Estimates for ideal, clean interfaces

With estimated r2SCAN+rVV10, we obtain for 2H-AgAlO<sub>2</sub>(10-10) grown on tetragonal AlInP<sub>2</sub>(100) [zincblende (110)] a work of separation W<sub>sep</sub> of 1.06 J m⁻².
With estimated r2SCAN+rVV10, we obtain for Fddd TiSi2(111) on Pnma Ni2Si(101) a work of separation W<sub>sep</sub> of 3.4 J m⁻².
With estimated r2SCAN+rVV10, we obtain for cubic TaC(100) grown on β-BeO<sub>2</sub>H<sub>2</sub>(001) (remark: this method failed a lab check: work of separation) a work of separation W<sub>sep</sub> of 0.85 J m⁻².
Calculations on tetragonal SnO<sub>2</sub>(100) grown on cubic InSb(110) with estimated r2SCAN+rVV10 yield a work of separation W<sub>sep</sub> of 0.86 J m⁻².
Calculations on ZrSi2-type HfGe<sub>2</sub>(021) grown on bcc Nb(110) with estimated r2SCAN+rVV10 yield a work of separation W<sub>sep</sub> of 3.38 J m⁻².
Calculations on rhombohedral AgScO<sub>2</sub>(0001) grown on 4H SiC(0001)A with estimated r2SCAN+rVV10 yield a work of separation W<sub>sep</sub> of 2.55 J m⁻².
Calculations on I4/mcm Mo5Ge3(110) on Fm-3m Ag(110) with estimated r2SCAN+rVV10 yield a work of separation W<sub>sep</sub> of 2.38 J m⁻².
With estimated r2SCAN+rVV10, we obtain for I4/mmm Dy2O2Te(103) on P63/mmc CaIn2P2(10-10) a work of separation W<sub>sep</sub> of 0.68 J m⁻².
Calculations on L12 VIr<sub>3</sub>(110) grown on tetragonal Nb<sub>5</sub>Te<sub>4</sub>(100) with estimated r2SCAN+rVV10 yield a work of separation W<sub>sep</sub> of 1.87 J m⁻².
With estimated r2SCAN+rVV10, we obtain for rhombohedral Bi<sub>2</sub>Se<sub>3</sub>(0001) grown on rhombohedral Y<sub>6</sub>WO<sub>12</sub>(10-11) a work of separation W<sub>sep</sub> of 0.55 J m⁻².
Calculations on Pm-3m LuPd(110) on Cmcm SrSn(010) with estimated r2SCAN+rVV10 yield a work of separation W<sub>sep</sub> of 1.08 J m⁻².
Calculations on cubic BaNbO<sub>3</sub>(110) grown on cubic YB<sub>6</sub>(110) with estimated r2SCAN+rVV10 yield a work of separation W<sub>sep</sub> of 2.7 J m⁻².
Calculations on orthorhombic Ni<sub>2</sub>Ge(101) grown on monoclinic As<sub>2</sub>S<sub>3</sub>(010) with estimated r2SCAN+rVV10 (remark: this method failed a lab check: work of separation) yield a work of separation W<sub>sep</sub> of 1.1 J m⁻².
With estimated r2SCAN+rVV10, we obtain for Ccce AuSn4(001) on Fm-3m BaF2(111) (remark: this method failed a lab check: work of separation) a work of separation W<sub>sep</sub> of 0.27 J m⁻².
With estimated r2SCAN+rVV10, we obtain for cubic HfW<sub>2</sub>(100) grown on α-W(110) a work of separation W<sub>sep</sub> of 5.63 J m⁻².
Calculations on F-43m BeSe(100) on R-3c PrAlO3(11-20) with estimated r2SCAN+rVV10 yield a work of separation W<sub>sep</sub> of 1.57 J m⁻².